ML-r2SCAN+rVV10 predicts that a stack of two PbSb2Br4 monolayers (remark: this method failed a lab check) has a work of separation W_sep of 0.208 J/m².

ML-r2SCAN+rVV10 gives a stack of two AlSnTe3 monolayers (remark: this method failed a lab check) a work of separation W_sep of 0.269 J/m².

ML-r2SCAN+rVV10 predicts that a stack of two Ag2S monolayers (remark: this method failed a lab check) has a work of separation W_sep of 0.380 J/m².

ML-r2SCAN+rVV10 gives a stack of two ScTe2S monolayers (remark: this method failed a lab check) a work of separation W_sep of 0.386 J/m².